Estimates, from a fitted model

compound | ML-estimated band gap [eV]
V$_2$P$_4$S$_{12.4}$Se$_{0.6}$: 1.55
K2MnH9: 3.54
Sm$_2$Ti$_3$Rb$_2$O$_{10}$ (samarium titanium rubidium oxide): 3.39
Ba$_3$Ga$_2$(PS$_4$)$_4$: 3.49
BaEr$_2$HgS$_5$ (barium erbium mercury sulfide): 2.28
Ge$_{0.6}$Sn$_{0.4}$S: 1.37
In$_{0.09}$Ga$_{0.91}$N (indium gallium nitride): 2.94
Rb$_2$Zn$_3$S$_4$ (rubidium zinc sulfide): 3.82
Sb0.1GaN0.9: 1.86
AgZn$_2$AlTe$_4$ (silver zinc aluminum telluride) (space group I$\bar{4}$2m): 1.98
TaSN (space group P2$_1$/c): 1.57
InHg$_4$P$_{5.3}$Br$_{0.7}$: 1.10
Ce$_2$TlCuSe$_4$ (cerium thallium copper selenide): 1.38
PdCl (palladium chloride): 1.51
B$_{4.066}$Br$_{0.214}$C$_{0.66}$Ge$_{0.06}$: 2.89
Ge0.29Sn0.71O2: 3.86
H$_2$Se: 4.24
Cu$_8$SnS$_6$ (copper tin sulfide): 1.24
Mg6SiGa2Se11: 2.76
Cd$_3$AsS$_4$Br: 2.54
MgBe$_{1.9}$Zn$_{0.1}$As$_2$ (magnesium beryllium zinc arsenide): 1.39
Pr$_2$Ni$_{1.8}$Cu$_{0.2}$O$_5$ (praseodymium nickel copper oxide): 2.05
Ca2As2O5: 4.09
H$_2$Gd$_2$B$_2$TeO$_{10}$: 4.35